Neural-network predictions:

Q: What does ML-r2SCAN meta-GGA give for a CaOs gate on a-HfO2 (remark: a learned potential made the glass)?
A: The rigid work of separation is 2.63 J/m².

Q: What does ML-r2SCAN meta-GGA give for orthorhombic GeO4Ti (space group Cmmm)?
A: The E_f is -2.56 eV/atom.

Task: estimate the ML-r2SCAN+rVV10 result for a TiN (110) contact to ZrS3 monolayer.
Answer: unrelaxed W_sep 2.94 J/m²

Task: estimate the ML-r2SCAN meta-GGA result for orthorhombic AlCaF5 (space group Immm) (at 300 K).
Answer: isotope-pure lattice thermal conductivity (LTC) 4.5 W/(m K)

Task: estimate the ML-r2SCAN and r2SCAN+rVV10 result for K2S2 (space group Pbam).
Answer: high-frequency dielectric constant 3.27

Task: estimate the ML-r2SCAN+rVV10 result for 35.2In2O3·43.8TiO2·21.1Nb2O5 glass (remark: a learned potential made the glass).
Answer: formation energy -2.61 eV/atom

Q: What does ML-r2SCAN+rVV10 give for Au (111) on W-ended CuAl2-type W2B (001) (remark: this method failed a lab check)?
A: The work of separation is 3.96 J/m².

Task: estimate the ML-r2SCAN meta-GGA result for AlSb (110) contacted by PdSi.
Answer: interfacial energy per unit area (γ_int) 0.44 J/m²

Q: What does ML-r2SCAN meta-GGA give for tetragonal AsNiTe (space group P4/nmm)?
A: The modulus of elasticity in shear is 26.5 GPa.

Task: estimate the ML-r2SCAN meta-GGA result for monoclinic Hf2K2O5 (space group C2/m).
Answer: low-frequency dielectric constant 10.8

Task: estimate the ML-r2SCAN meta-GGA result for rhombohedral B2BaO6Sn (0001) (space group R-3).
Answer: E_surf 0.85 J/m²

Q: What does an ML model of a dielectric-dependent hybrid + SOC give for the Pb0.5Sr0.5SnO3/Na0.5K0.5NbO3 heterojunction, coherently strained to (001)-oriented Ca0.5Pb0.5Zr0.5Ge0.5O3 (remark: this method failed a lab check)?
A: The valence band offset Ev(first layer) − Ev(second layer) is 0.50 eV.